ML-HSE06 + spin-orbit coupling predicts that the InGaAs (In content 25%)/In$_{0.6875}$Al$_{0.25}$Ga$_{0.0625}$P$_{0.375}$Sb$_{0.625}$ heterojunction, pseudomorphic on GaSb(001) (remark: this method failed a lab check) has a valence band offset ΔE$_v$ (positive if lower in In$_{0.6875}$Al$_{0.25}$Ga$_{0.0625}$P$_{0.375}$Sb$_{0.625}$) of -0.01 eV.